ML-r2SCAN predicts that Zr4Sc8Pd3Pt3 (Cmmm) has an elastic modulus c33 of 153 GPa.
ML-r2SCAN predicts that V2Pd3Pt (Pmm2) has an elastic modulus c33 of 332 GPa.
ML-r²SCAN+rVV10 predicts that C10H10N8Pd (P-1) has an elastic modulus c33 of 32 GPa.
ML-r²SCAN+U gives monoclinic KAgMnO2 (C2/m) an elastic modulus c33 of 76 GPa.
ML-r2SCAN gives tetragonal BaMgFe5 (P4/mmm) an elastic modulus c33 of 86 GPa.
ML-r2SCAN predicts that monoclinic Ca2SnSb (P2_1/m) has an elastic modulus c33 of 71 GPa.
ML-r2SCAN gives tetragonal La3TiN5 (I4/mcm) an elastic modulus c33 of 234 GPa.
ML-r2SCAN predicts that monoclinic GaOCl (P2_1/c) has an elastic modulus c33 of 99 GPa.